Estimates from a network trained on simulations for known or invented materials

| Compound | Symmetry | Case | Functional | Remark | Result |
|---|---|---|---|---|---|
| Ce(001)/MgO(110) | - | - | ML-r2SCAN+rVV10 | this method failed a lab check | ideal work of separation 2.14 J/m2 |
| β-AlGaO3/β-Al0.75In0.25GaO3 heterojunction, coherently strained to (−201)-oriented β-Al1.25In0.5Ga0.25O3 | - | - | an ML model of a dielectric-dependent hybrid + spin-orbit coupling | this method failed a lab check | conduction band offset ΔEc (positive if lower in β-AlGaO3) -0.26 eV |
| P3121 GeO2(10-10) on R-3 ZnPdF6(0001) | - | - | ML-r2SCAN+rVV10 with HSE06 band edges | - | valence band offset ΔEv (positive if lower in ZnPdF6) 0.73 eV |
| amorphous Te63Si26Ti11 oxide | - | - | ML-r2SCAN+rVV10 | a learned potential made the glass | Young's modulus 52.4 GPa |
| SrTlZn3GeSe7 | P-1, no. 2 | Se-on-Sr antisite defect (Se(Sr)) | ML-HSE06 | further charges may be stable | (0/1+) donor level above the valence band 0.34 eV |
| Co(0001)/SrO(001) | - | - | ML-r2SCAN+rVV10 with HSE06 band edges | - | n-type SBH 2.28 eV |
| NiSnF6 | P312, no. 149 | - | ML-r2SCAN+U | - | electron effective mass m* 0.57 m₀ |
| P-4m2 AlInP2(112) [zincblende (110)] on F-43m InAs(100) | - | - | ML-r2SCAN+rVV10 with HSE06 band edges | - | valence band offset ΔEv (positive if lower in InAs) -0.65 eV |
| Zr3Au/3C-SiC(100) interface | - | - | ML-r2SCAN with HSE06 band edges | this method failed a lab check | n-type SBH 0.30 eV |
| NaCa2Pb3O8(OH) | P-1, no. 2 | Pb monovacancy (V(Pb)) | ML-r2SCAN with HSE06 band edges | further charges may be stable | (1-/0) acceptor level above the valence band 1.65 eV |
| La2Hf2ScZnAu8 | Amm2 | (001) surface | ML-r2SCAN | - | surface formation energy 1.10 J/m2 |
| amorphous zirconium-platinum-titanium (47 at.% Zr, 47 at.% Pt and 6 at.% Ti) | - | - | ML-r2SCAN | a learned potential made the glass | mass density 11.64 g/cm^3 |
| β-Al0.25In0.25Ga1.5O3/β-Al1.5Ga0.5O3 on β-Ga2O3(001) | - | - | an ML model of a dielectric-dependent hybrid + spin-orbit coupling | this method failed a lab check | valence band offset ΔEv (positive if lower in β-Al1.5Ga0.5O3) 0.29 eV |
| amorphous B-P-O (cation ratio B:P = 68:32) | - | - | ML-r2SCAN | a learned potential made the glass | static k value 4.16 |
| Na2Pb4Mg3Ba4S16 | I-42d, no. 122 | temperature: 300 | ML-r2SCAN | - | average LTC at 300 K excluding isotope scattering, from r2SCAN Boltzmann transport calculations 0.59 W/(m·K) |
| amorphous Nb0.8Mg0.2O1.89N0.21 on 4H-SiC | - | - | ML-r2SCAN with hybrid band edges | a learned potential made the glass; this method failed a lab check | electron barrier height -0.37 eV |